According to ML-HSE06 with spin–orbit coupling, In0.5Al0.5As0.3125P0.6875/In0.25Al0.25Ga0.5As on Al0.875Ga0.125P(001) (remark: this method failed a lab check) has an electron barrier from the first layer into the second of 0.16 eV. At the ML-r2SCAN+rVV10 with HSE06 band edges level, zirconia(100) (Pca21) on top of Na3OCl(100) (Pm-3m) shows a valence offset (film less substrate) of -0.77 eV. According to ML-DD-RSH-CAM, tellurium on the manganese site (TeMn) in MnAl2Te4 (I-4) (remark: further charges may be stable) has a transition level above valence band (+1/0) of 0.77 eV. At the ML-DFT-HSE06 level, InSiSe3 (R-3) shows a predicted band gap of 1.71 eV. According to an ML model of a dielectric-dependent hybrid with spin–orbit coupling, a K0.5Ag0.5TaO3/silver niobate heterostructure on K0.5Ag0.5TaO3(001) (remark: this method failed a lab check) has a hole barrier from the first layer into the second of -0.62 eV. At the ML-r2SCAN with HSE06 band edges level, a substitutional phosphorus impurity at the oxygen site (PO) in Sr3GeO5 (P4/ncc) (at the allowed chemical potentials that minimize its formation energy) (remark: further charges may be stable) shows a formation energy with Fermi level in mid gap of 3.56 eV. According to ML-DFT-PBEsol, ScCoGe (Pnma) has a predicted band gap of 0.00 eV. At the ML-DFT-HSE06 level, CaY2ZrS6 (C2/m) shows an electronic permittivity of 5.41. According to ML-DFT-r2SCAN, NaTa2Ru3(101) (P4/mmm) has a surface energy of 2.08 J/m². At the ML-DFT-r2SCAN level, a neutral vacant hydrogen site (VH) in C14H20Br2O2 (P21/c) (H-rich growth conditions) shows a defect formation energy of 1.67 eV. At the ML-DFT-r2SCAN level, amorphous W90Sc10 oxide (remark: a learned potential made the glass) shows a static dielectric constant of 10.9. At the ML-DFT-r2SCAN level, LiSrLuF6 (P-31c) shows an electronic permittivity by r2SCAN of 2.06. At the ML-r2SCAN with HSE06 band edges level, a ditungsten boride/6H-SiC(000-1) Schottky junction (remark: this method failed a lab check) shows an electron barrier of 1.16 eV. At the ML-TASK level, Mg11InSe4S8 (P1) shows a predicted band gap of 1.46 eV. At the ML-r2SCAN+rVV10 level, amorphous Si90Ca10 oxynitride with 28% N (remark: a learned potential made the glass) shows a formation energy of -2.40 eV/atom. At the ML-HSEsol level, Hg4ZnTe5 (I-4) shows an energy of formation of -0.29 eV per atom. According to ML-r2SCAN+rVV10, monolayer InSe on NiTe2 has a unrelaxed work of separation of 0.27 J/m². According to ML-r2SCAN+rVV10 with HSE06 band edges, AlInAs2(112) (P-4m2) [zincblende (110)] on top of gallium oxide (100) (C2/m) has a valence offset (film less substrate) of 3.14 eV. At the ML-r2SCAN+rVV10 level, lead titanate (210) (P4mm) with a Sr3SiO(100) (Pnma) overlayer (remark: this method failed a lab check) shows a work of separation of 1.79 J/m². According to ML-DFT-r2SCAN, Hg2Zn3S5 (Imm2) has a hole mass of 0.79 m_e. At the ML-DFT-HSE06 level, HgTe(10-11) (P6422) (from the bulk band edges) shows an ionization potential of 5.35 eV. At the ML-DFT-r2SCAN level, Ga5Sb3Te3 (Cm) (temperature: 300) shows a mean lattice thermal conductivity with one isotope of each element at 300 K by the Boltzmann equation in r2SCAN of 6.5 W/(m K). According to ML-r2SCAN+rVV10, amorphous 74.2TiO2–14.5Nb2O5–11.3Lu2O3 (mol%) (remark: a learned potential made the glass) has a Young's modulus of 110 GPa. At the ML-DFT-r2SCAN level, a-Si0.71Y0.21Ti0.08O1.332N0.376 (remark: a learned potential made the glass) shows a formation energy of -2.66 eV/atom. At the ML-DFT-PBEsol level, La4FeCu5Si5 (Pmma) shows a resistivity at 300 K of 104 μΩ cm. According to ML-DFT-r2SCAN, the (40-1) surface of Cs2SnSeS2 (C2/m) has an ionization potential of 4.70 eV. At the ML-r2SCAN with HSE06 band edges level, a vacant oxygen site (VO) in Zr2TiO6 (I41/amd) (at the allowed chemical potentials that minimize its formation energy) (remark: further charges may be stable) shows a formation energy with Fermi level in mid gap of -1.05 eV. At the ML-DFT-HSE06 level, YHfTaW2MoS10 (P21/m) shows a predicted band gap of 1.01 eV. At the ML-r2SCAN+rVV10 level, amorphous 72.4Al2O3–17.2HfO2–10.3TiO2 (mol%) (remark: a learned potential made the glass) shows a Young's modulus of 161 GPa. According to ML-r2SCAN+rVV10, barium stannate (110) (Pm-3m) with a thorium monotelluride (110) (Pm-3m) overlayer (remark: this method failed a lab check) has a work of separation of 2.88 J/m². According to ML-r2SCAN+rVV10 with HSE06 band edges, V3Sn(100) (Pm-3n)/RbErS2(10-14) (R-3m) (remark: this method failed a lab check; 4f levels left out) has an electron barrier of 0.64 eV. At the ML-r2SCAN with HSE06 band edges level, LaC2 on AlAs(001) (remark: this method failed a lab check) shows an electron barrier of 0.55 eV.